Learned estimates of DFT results for materials that may not exist.

At the ML-HSE06+SOC level, the Si<sub>0.125</sub>Ge<sub>0.8125</sub>Sn<sub>0.0625</sub>–SiGe (25% Ge) heterointerface, pseudomorphic on Si<sub>0.75</sub>Ge<sub>0.25</sub>(001) (remark: this method failed a lab check) shows a CBM of Si<sub>0.75</sub>Ge<sub>0.25</sub> relative to Si<sub>0.125</sub>Ge<sub>0.8125</sub>Sn<sub>0.0625</sub> of -0.25 eV. According to ML-HSE06+SOC, the InGaSb (50% In)–AlAsSb (43.75% Sb) heterointerface, pseudomorphic on GaSb(001) (remark: this method failed a lab check) has a CBM of AlAs<sub>0.5625</sub>Sb<sub>0.4375</sub> relative to In<sub>0.5</sub>Ga<sub>0.5</sub>Sb of 0.18 eV. According to ML-HSE06+SOC, the InAs–In<sub>0.1875</sub>Al<sub>0.8125</sub>As<sub>0.1875</sub>Sb<sub>0.8125</sub> heterointerface, pseudomorphic on InAs(001) (remark: this method failed a lab check) has a CBM of In<sub>0.1875</sub>Al<sub>0.8125</sub>As<sub>0.1875</sub>Sb<sub>0.8125</sub> relative to InAs of 1.38 eV. According to ML-HSE06+SOC, Zn0.1875Mg0.8125S0.1875Se0.8125/In0.3125Ga0.6875P on GaP0.75Sb0.25(001) (remark: this method failed a lab check) has a CBM of In<sub>0.3125</sub>Ga<sub>0.6875</sub>P relative to Zn<sub>0.1875</sub>Mg<sub>0.8125</sub>S<sub>0.1875</sub>Se<sub>0.8125</sub> of -0.05 eV. At the ML-HSE06+SOC level, the GaAs–GaP heterointerface, pseudomorphic on GaAs(001) (remark: this method failed a lab check) shows a CBM of GaP relative to GaAs of 0.02 eV. At the ML-HSE06+SOC level, the In<sub>0.5625</sub>Al<sub>0.125</sub>Ga<sub>0.3125</sub>As–InGaP (75% In) heterointerface, pseudomorphic on GaAs(001) (remark: this method failed a lab check) shows a CBM of In<sub>0.75</sub>Ga<sub>0.25</sub>P relative to In<sub>0.5625</sub>Al<sub>0.125</sub>Ga<sub>0.3125</sub>As of 0.25 eV. At the ML-HSE06+SOC level, the GaAsSb (68.75% Sb)–InAs heterointerface, pseudomorphic on InP(110) (remark: this method failed a lab check) shows a CBM of InAs relative to GaAs<sub>0.3125</sub>Sb<sub>0.6875</sub> of -0.69 eV. At the ML-HSE06+SOC level, the InGaSb (12.5% In)–In<sub>0.625</sub>Al<sub>0.375</sub>As<sub>0.1875</sub>P<sub>0.8125</sub> heterointerface, pseudomorphic on GaP<sub>0.3125</sub>Sb<sub>0.6875</sub>(001) (remark: this method failed a lab check) shows a CBM of In<sub>0.625</sub>Al<sub>0.375</sub>As<sub>0.1875</sub>P<sub>0.8125</sub> relative to In<sub>0.125</sub>Ga<sub>0.875</sub>Sb of -0.07 eV.